Estimated by a model fitted to DFT

At the ML-estimated r2SCAN+rVV10 level, monoclinic CuAl (11-2) on orthorhombic Hf3AlN (010) shows a work of separation W_sep of 3.89 J/m². According to ML-estimated r2SCAN+rVV10, CoAl (110) bonded to berlinite-type GaPO4 (01−12) (remark: this method failed a lab check: a work of adhesion's change between two substrates) has a work of separation W_sep of 1.24 J/m². At the ML-estimated r2SCAN+rVV10 level, cubic InP (100) on monoclinic MgGeO3 (110) shows a work of separation W_sep of 0.59 J/m². According to ML-estimated r2SCAN+rVV10, hexagonal BaAg5 (10-10) on rhombohedral LiPb (10-11) has a work of separation W_sep of 1.43 J/m². According to ML-estimated r2SCAN+rVV10, Amm2 BaTiO3(100) on I4mm Pb2ZrTiO6(110) [perovskite (100)] has a work of separation W_sep of 2.53 J/m². At the ML-estimated r2SCAN+rVV10 level, rhombohedral Sb (01-15) on tetragonal BaNb4O6 (001) shows a work of separation W_sep of 0.73 J/m². At the ML-estimated r2SCAN+rVV10 level, cubic SrPd2 (111) on L12 ThRh3 (100) shows a work of separation W_sep of 2.62 J/m². According to ML-estimated r2SCAN+rVV10, tetragonal Ti4O5 (100) on C11b TaNi2 (001) has a work of separation W_sep of 3.11 J/m². According to ML-estimated r2SCAN+rVV10, C15 PrPt2 (111) on cubic Fe (110) has a work of separation W_sep of 3.66 J/m². According to ML-estimated r2SCAN+rVV10, orthorhombic BaAu2P4 (001) on tetragonal AgGaS2 (110) has a work of separation W_sep of 0.89 J/m². According to ML-estimated r2SCAN+rVV10, tetragonal CrO2 (100) on rock-salt NiO (100) (remark: this method failed a lab check: work of separation) has a work of separation W_sep of 1.19 J/m². According to ML-estimated r2SCAN+rVV10, Pd (001) bonded to SiO2 (100) (rutile type) (remark: this method failed a lab check: a work of adhesion's change between two substrates) has a work of separation W_sep of 0.52 J/m². According to ML-estimated r2SCAN+rVV10, Pb (111) bonded to rock salt-type HfC (001) (remark: this method has passed no lab check, and failed one on pairs that react) has a work of separation W_sep of 1.42 J/m². At the ML-estimated r2SCAN+rVV10 level, Fm-3m TaN(100) on F-43m Li2AgSb(100) (remark: this method failed a lab check: work of separation) shows a work of separation W_sep of 1.2 J/m². At the ML-estimated r2SCAN+rVV10 level, K(110) on SrMoO4(112) (scheelite structure) (remark: this method failed a lab check: a work of adhesion's change between two substrates) shows a work of separation W_sep of 0.64 J/m². According to ML-estimated r2SCAN+rVV10, body-centered cubic Li (110) on trigonal SiO2 (10-11) (remark: this method failed a lab check: work of separation) has a work of separation W_sep of 3.17 J/m². According to ML-estimated r2SCAN+rVV10, trigonal Co2AlSi2 (0001) on α-Li2O (111) (remark: this method failed a lab check: work of separation) has a work of separation W_sep of 0.49 J/m². According to ML-estimated r2SCAN+rVV10, monoclinic ZnAs2 (100) on cubic SrO (100) has a work of separation W_sep of 0.41 J/m². According to ML-estimated r2SCAN+rVV10, Fm-3m Al(111) on Fm-3m PtSn2(111) has a work of separation W_sep of 1.3 J/m². At the ML-estimated r2SCAN+rVV10 level, fcc Cu (111) on 3C-Ag (110) shows a work of separation W_sep of 2.4 J/m². At the ML-estimated r2SCAN+rVV10 level, orthorhombic Ca2Sn (100) on B1 HoN (100) shows a work of separation W_sep of 0.95 J/m². At the ML-estimated r2SCAN+rVV10 level, hexagonal AuSn (0001) on hexagonal Li3P (0001) (remark: this method failed a lab check: work of separation) shows a work of separation W_sep of 1.97 J/m². According to ML-estimated r2SCAN+rVV10, hexagonal Cd (10-10) on cubic CoSi2 (110) has a work of separation W_sep of 1.79 J/m². At the ML-estimated r2SCAN+rVV10 level, fluorite-type PtIn2 (111) on pyrite CoS2 (100) shows a work of separation W_sep of 1.01 J/m². At the ML-estimated r2SCAN+rVV10 level, P42/mnm ZnF2(101) on R-3c Ba3W2O9(11-20) shows a work of separation W_sep of 0.87 J/m². At the ML-estimated r2SCAN+rVV10 level, CsCl-type HoRh (111) on matlockite-type NdOCl (001) (remark: this method failed a lab check: work of separation) shows a work of separation W_sep of 0.77 J/m². At the ML-estimated r2SCAN+rVV10 level, Pm-3m MgPd(100) on Cmcm NiB(111) shows a work of separation W_sep of 3.2 J/m². At the ML-estimated r2SCAN+rVV10 level, cubic RhSi (110) on half-Heusler NdPdBi (100) (remark: this method failed a lab check: work of separation) shows a work of separation W_sep of 2.02 J/m². At the ML-estimated r2SCAN+rVV10 level, tetragonal Ni3P (110) on hexagonal KSnAs (10-10) (remark: this method failed a lab check: work of separation) shows a work of separation W_sep of 1.29 J/m². According to ML-estimated r2SCAN+rVV10, P41212 SiO2(001) on Fm-3m RbI(110) has a work of separation W_sep of 0.96 J/m². According to ML-estimated r2SCAN+rVV10, cubic SrS (100) on rhombohedral KSmS2 (0001) has a work of separation W_sep of 0.21 J/m². At the ML-estimated r2SCAN+rVV10 level, tetragonal CuAl2 (110) on rhombohedral CaCO3 (10-14) (remark: this method failed a lab check: work of separation) shows a work of separation W_sep of 1.02 J/m².